Output of a DFT surrogate for materials that may not exist (not first-principles results):

We ran ML-r2SCAN shifted to the HSE06 gap on Sr2TiSi2O8 in P4bm and found that its photon energy at which the direct absorption coefficient reaches 1 μm⁻¹ is 6.02 eV. We ran ML-r2SCAN+rVV10 shifted to the HSE06 gap on P2O3(SeO4)2 in R-3m and found that its photon energy at which the direct absorption coefficient reaches 1 μm⁻¹ is 3.55 eV. When K2Sn(OH)6 (potassium hexahydroxostannate(IV)) in P-3 is calculated with ML-r2SCAN+rVV10 shifted to the HSE06 gap, the photon energy at which the direct absorption coefficient reaches 1 μm⁻¹ is 5.99 eV. When Fr2Rb9Li6PoI21 in P1 is calculated with ML-r2SCAN shifted to the HSE06 gap + SOC, the photon energy at which the direct absorption coefficient reaches 1 μm⁻¹ is 2.60 eV. When ordered K0.5Na0.5GaBr4 in R-3 is calculated with ML-r2SCAN+rVV10 shifted to the HSE06 gap, the photon energy at which the direct absorption coefficient reaches 1 μm⁻¹ is 4.89 eV. When SrMo(PO4)2 in C2/m is calculated with ML-r2SCAN+U shifted to the HSE06 gap, the photon energy at which the direct absorption coefficient reaches 1 μm⁻¹ is 2.75 eV. When SrCaPd3O8 in R-3m is calculated with ML-r2SCAN+U shifted to the HSE06 gap, the photon energy at which the direct absorption coefficient reaches 1 μm⁻¹ is 2.93 eV. We ran ML-r2SCAN shifted to the HSE06 gap on Rb2PbCr2O8 in R-3m and found that its photon energy at which the direct absorption coefficient reaches 1 μm⁻¹ is 3.85 eV. We ran ML-r2SCAN+rVV10 shifted to the HSE06 gap on SrHf(PO4)2 in C2/c and found that its photon energy at which the direct absorption coefficient reaches 1 μm⁻¹ is 7.10 eV. When NaErPu3Mg3Cl22 in C2/c is calculated with ML-r2SCAN+rVV10 shifted to the HSE06 gap, the photon energy at which the direct absorption coefficient reaches 1 μm⁻¹ is 2.52 eV. We ran ML-r2SCAN+U+rVV10 shifted to the HSE06 gap on ordered K0.5Li0.5FeCl4 in R-3 and found that its photon energy at which the direct absorption coefficient reaches 1 μm⁻¹ is 3.63 eV. We ran ML-r2SCAN+rVV10 shifted to the HSE06 gap on ordered Cs0.5K0.5SnAs in P3m1 and found that its photon energy at which the direct absorption coefficient reaches 1 μm⁻¹ is 1.01 eV. We ran ML-r2SCAN shifted to the HSE06 gap on Bi2MgPtO6 in R3 and found that its photon energy at which the direct absorption coefficient reaches 1 μm⁻¹ is 3.02 eV. We ran ML-r2SCAN+U shifted to the HSE06 gap on Ag2CeFe2O6 in R-3m and found that its photon energy at which the direct absorption coefficient reaches 1 μm⁻¹ is 2.79 eV. When Rb2SnO2S in Cmcm is calculated with ML-r2SCAN shifted to the HSE06 gap, the photon energy at which the direct absorption coefficient reaches 1 μm⁻¹ is 3.72 eV. We ran ML-r2SCAN+U shifted to the HSE06 gap on Ca4NiO5 in C2/m and found that its photon energy at which the direct absorption coefficient reaches 1 μm⁻¹ is 4.97 eV.